Approximate values from a learned model for real and hypothetical materials (not first-principles results)

ML-r2SCAN+rVV10 run on Fm-3m RbF(100) on Fm-3m BaTe(100) (remark: this method failed a lab check) finished: interface separation energy = 0.3 J/m²
ML-r2SCAN+rVV10 run on gold(100) [Fm-3m]/yttrium oxyfluoride (0001) [R-3m] junction (remark: this method failed a lab check) finished: interface separation energy = 0.5 J/m²
ML-r2SCAN+rVV10 run on I4/mmm Ba2HfS4(001) on P42/mnm ZnF2(100) (remark: this method failed a lab check) finished: interface separation energy = 0.8 J/m²
ML-r2SCAN+rVV10 run on AlInP2(112) [P-4m2] [zincblende (110)]/tetrapalladium sulfide (001) [P-421c] junction (remark: this method failed a lab check) finished: interface separation energy = 2.8 J/m²
ML-r2SCAN+rVV10 run on Nb5Se4(100) [I4/m]/CaZn2As2(10-11) [P-3m1] junction (remark: this method failed a lab check) finished: interface separation energy = 0.4 J/m²
ML-r2SCAN+rVV10 run on Pm-3n V3Sb(100) on P4/mmm CoPt(101) (remark: this method failed a lab check) finished: interface separation energy = 4.0 J/m²
ML-r2SCAN+rVV10 run on Ba2ZrO4(001) [I4/mmm]/ferric oxide (0001) [R-3c] junction (remark: this method failed a lab check) finished: interface separation energy = 2.0 J/m²
ML-r2SCAN+rVV10 run on ScAl3N4(010) [Cm] [wurtzite (11-20)]/Ba2Bi2O5(10-1) [P21/c] junction (remark: this method failed a lab check) finished: interface separation energy = 1.2 J/m²
ML-r2SCAN+rVV10 run on yttrium diboride (11-20) [P6/mmm]/silicon disulfide (010) [Ibam] junction, coincidence cell 4 (remark: this method failed a lab check) finished: interface separation energy = 0.8 J/m²
ML-r2SCAN+rVV10 run on C2/m Ta2Te3(20-1) on P-3m1 SnS2(0001) (remark: this method failed a lab check) finished: interface separation energy = 0.3 J/m²
ML-r2SCAN+rVV10 run on indium monoselenide (0001) [P63/mmc]/GST124(0001) [R-3m] junction, coincidence cell 2 (remark: this method failed a lab check) finished: interface separation energy = 0.2 J/m²
ML-r2SCAN+rVV10 run on IrGe4(0001) [P3121]/TaNi3(001) [Pmmn] junction (remark: this method failed a lab check) finished: interface separation energy = 3.5 J/m²
ML-r2SCAN+rVV10 run on Pd3Sn(100) [Pm-3m]/tungsten(100) [Im-3m] junction, coincidence cell 3 (remark: this method failed a lab check) finished: interface separation energy = 4.9 J/m²
ML-r2SCAN+rVV10 run on niobium dioxide (101) [I41/a]/sodium phosphide (0001) [P63/mmc] junction, coincidence cell 3 (remark: this method failed a lab check) finished: interface separation energy = 1.1 J/m²
ML-r2SCAN+rVV10 run on gallium oxide (100) [C2/m]/silver thiophosphate (010) [Pmn21] junction (remark: this method failed a lab check) finished: interface separation energy = 0.4 J/m²
ML-r2SCAN+rVV10 run on I-42m Ag2ZnSnS4(110) on F-43m InP(110) (remark: this method failed a lab check) finished: interface separation energy = 1.1 J/m²
ML-r2SCAN+rVV10 run on I4/mcm Ir3Si(001) on P4/mbm Nb3Si2(100) (remark: this method failed a lab check) finished: interface separation energy = 5.4 J/m²
ML-r2SCAN+rVV10 run on tungsten diselenide (0001) [P63/mmc]/Na2PtO2(001) [Immm] junction (remark: this method failed a lab check) finished: interface separation energy = 0.4 J/m²
ML-r2SCAN+rVV10 run on Ti2InN(0001) [P63/mmc]/calcium orthostannate (010) [Pbam] junction (remark: this method failed a lab check) finished: interface separation energy = 4.4 J/m²
ML-r2SCAN+rVV10 run on Fm-3m LaS(100) on P-3m1 ZrTe2(0001) (remark: this method failed a lab check) finished: interface separation energy = 1.2 J/m²
ML-r2SCAN+rVV10 run on Fm-3m Co2MnSi(110) on F-43m InP(110) (remark: this method failed a lab check) finished: interface separation energy = 2.2 J/m²
ML-r2SCAN+rVV10 run on lead sulfide (110) [Fm-3m]/tantalum nitride (100) [Fm-3m] junction (remark: this method failed a lab check) finished: interface separation energy = 1.2 J/m²
ML-r2SCAN+rVV10 run on tungsten disilicide (110) [I4/mmm]/RuAl2(001) [Fddd] junction (remark: this method failed a lab check) finished: interface separation energy = 3.9 J/m²
ML-r2SCAN+rVV10 run on niobium phosphide (001) [I41md]/bismuth selenide (0001) [R-3m] junction (remark: this method failed a lab check) finished: interface separation energy = 2.6 J/m²
ML-r2SCAN+rVV10 run on P-3m1 TiSe2(0001) on Fm-3m Co(110), fit 3 (remark: this method failed a lab check) finished: interface separation energy = 1.6 J/m²
ML-r2SCAN+rVV10 run on R-3m RbHoS2(0001) on P-3m1 Mg3Sb2(0001), fit 2 (remark: this method failed a lab check) finished: interface separation energy = 0.2 J/m²
ML-r2SCAN+rVV10 run on RuGe(100) [P213]/titanium nitride (100) [Fm-3m] junction (remark: this method failed a lab check) finished: interface separation energy = 2.1 J/m²
ML-r2SCAN+rVV10 run on Fm-3m ScSb(100) on Fm-3m LaP(100) (remark: this method failed a lab check) finished: interface separation energy = 0.9 J/m²
ML-r2SCAN+rVV10 run on molybdenum(110) [Im-3m]/sodium phosphide (0001) [P63/mmc] junction, coincidence cell 3 (remark: this method failed a lab check) finished: interface separation energy = 1.0 J/m²
ML-r2SCAN+rVV10 run on MnIr(101) [P4/mmm]/NiSi3P4(100) [I-42m] junction (remark: this method failed a lab check) finished: interface separation energy = 3.1 J/m²
ML-r2SCAN+rVV10 run on Zr3GeO8(001) [I-42m]/Ba2Bi2O5(10-1) [P21/c] junction (remark: this method failed a lab check) finished: interface separation energy = 0.9 J/m²
ML-r2SCAN+rVV10 run on rhodium(111) [Fm-3m]/copper indium diselenide (101) [I-42d] junction (remark: this method failed a lab check) finished: interface separation energy = 2.0 J/m²